Machine-learning estimates, not calculations

Within ML-estimated HSE06, a complex of the K interstitial and Nb substituting for Si at nearest-neighbour separation in α-quartz SiO2 is found to have a neutral binding energy of 3.09 eV.
A single As atom replacing Zn as a nearest neighbour of a single As atom replacing Zn in B4 ZnO was studied in ML-estimated HSE06, where its pair binding energy at total charge +2 equals 0.05 eV.